Values estimated by a neural network for real and hypothetical materials.

[ML-DFT (r2SCAN)] Zr3Fe14Ge4Sb8 [P2_1]: formation energy = -0.1 eV/atom
[ML-r2SCAN+rVV10] Mn2Zn5Fe14Ni30 [P4/mmm]: formation energy = -0.1 eV/atom
[ML-DFT (r2SCAN)] NaTlS2 [R-3m], neutral vacancy on the Na sublattice (V_Na), Na-rich: energy of formation = 3.5 eV
[ML-r2SCAN+D3] non-crystalline Ga80Si20 (remark: a learned potential made the glass): estimated E_g (without band tails) = 1.8 eV